Estimates from a network trained on simulations:

[ML-r2SCAN+rVV10] RbSn₂Cl₅ (I4/mcm), one rubidium and one tin atom with their lattice sites swapped, charge: 0: ΔE for site exchange of a nearby atom pair = 0.35 eV
[ML-r2SCAN] Ni₅Sn (C2/m), one nickel and one tin atom with their lattice sites swapped, charge: 0: ΔE for site exchange of a nearby atom pair = 0.52 eV
[ML-r2SCAN] Y₂Mn₅Ga₈Ru₂ (I4mm), one ruthenium and one yttrium atom with their lattice sites swapped, charge: 0: ΔE for site exchange of a nearby atom pair = 2.70 eV
[ML-r2SCAN] Cu2ZnGeS4 (Pmn21), Zn and Ge on each other's sites, charge: 0: ΔE for site exchange of a nearby atom pair = 1.42 eV